Estimates for ideal, clean interfaces

formula & functional & remark & work of separation W$_{sep}$ [J/m2] \\
\hline
BaNb$_{4}$O$_{6}$(001) (P4/mmm) with an YPt$_{3}$(110) (Pm-3m) overlayer & ML-r²SCAN+rVV10 & - & 1.9 \\
MgAl$_{2}$C$_{2}$(0001) (P-3m1) with an Ag(111) (Fm-3m) overlayer & ML-r²SCAN+rVV10 & this method failed a lab check: work of separation & 1.4 \\
Au(111) on AlPO4(10−12) (berlinite structure) & ML-r²SCAN+rVV10 & this method failed a lab check: a work of adhesion's change between two substrates & 0.3 \\
Pm-3m BaSnO3(100) on P-4m2 HgCdTe2(001) [zincblende (100)] & ML-r²SCAN+rVV10 & - & 0.5 \\
YSF(0001) (P6$_{3}$/mmc) with a Th$_{2}$N$_{2}$Te(101) (I4/mmm) overlayer & ML-r²SCAN+rVV10 & - & 1.7 \\
Nb$_{2}$O$_{5}$(100) (C2/c) with an AlPO$_{4}$(10-10) (P3$_{1}$21) overlayer & ML-r²SCAN+rVV10 & - & 1.1 \\
MoP$_{2}$(010) (Cmc2$_{1}$) with a NbRu(101) (P4/mmm) overlayer & ML-r²SCAN+rVV10 & - & 3.1 \\
KErS$_{2}$(10-14) (R-3m) with an AgGaTe$_{2}$(110) (I-42d) overlayer & ML-r²SCAN+rVV10 & - & 0.5 \\
TbHg(100) (Pm-3m) with a TiC(100) (Fm-3m) overlayer & ML-r²SCAN+rVV10 & - & 2.6 \\
Ga(010) on Ti2N(111) (anti-rutile structure) & ML-r²SCAN+rVV10 & this method has passed no lab check, and failed one on pairs that react & 2.4 \\
InP(100) (F-43m) with a Cu$_{3}$Au(100) (Pm-3m) overlayer & ML-r²SCAN+rVV10 & this method failed a lab check: work of separation & 2.6 \\
Pm-3m HoHg(110) on Immm Nb3B4(001) & ML-r²SCAN+rVV10 & - & 3.1 \\
Sm$_{2}$O$_{2}$Se(01-11) (P-3m1) with a NaInS$_{2}$(10-14) (R-3m) overlayer & ML-r²SCAN+rVV10 & - & 0.7 \\
ZnF$_{2}$(100) (P4$_{2}$/mnm) with a ScB$_{12}$(110) (Fm-3m) overlayer & ML-r²SCAN+rVV10 & this method failed a lab check: work of separation & 2.1 \\
Co$_{2}$Si(001) (Pnma) with a K(100) (Im-3m) overlayer & ML-r²SCAN+rVV10 & - & 1.1 \\
LaAlO$_{3}$(11-20) (R-3c) with a Zr$_{3}$AlN(010) (Cmcm) overlayer & ML-r²SCAN+rVV10 & this method failed a lab check: work of separation & 2.3 \\